Estimates, from a fitted model

# ML-estimated highest phonon frequency [cm⁻¹]; ML-estimated bulk modulus B [GPa]; ML-estimated linear thermal expansion coefficient [10⁻⁶/K]; ML-estimated energy of formation [eV/atom]
H4BrClO4: 3065 12 40.3 -0.32
AgTe2Cl: 200 28 21.3 -0.30
RbGeBr5: 272 10 36.5 -1.10
As4Sr4Zr: 252 44 13.9 -1.28
Mg2As1.47P0.53O7: 1129 110 7.2 -2.38
CsSeON: 1321 15 36.5 -0.69
CoBi2O4: 621 57 11.3 -1.28
GeBrN: 896 30 14.2 -0.40
Cs3P: 168 14 37.9 -0.39
H8LiMnO7: 3082 32 24.2 -1.24
RbAuS5: 467 17 27.1 -0.36
Cs2Pd2: 221 19 32.2 -0.08
LuPSe4: 446 34 12.1 -0.93
KInAs2O7: 994 55 10.7 -1.73
Al2FeSe4: 410 41 9.4 -0.89
Rb2KIn0.97Ce0.03F6 (Fm-3m): 502 35 24.5 -3.00
TiSnS0.24O2.76: 739 35 10.6 -2.44
Ba3Nb2ZnS9: 441 58 16.2 -1.65
Ca3CoAlO6: 689 150 12.0 -2.92
Y2CoCu (P-6m2, #187): 195 67 12.9 -0.19
NaTe3: 168 18 28.2 -0.39
K2SnCl4: 225 16 35.5 -1.75
Na3Li2In5Se6S4: 349 35 16.9 -1.02
La2MnO4 (Fd-3m, #227): 591 120 10.5 -3.28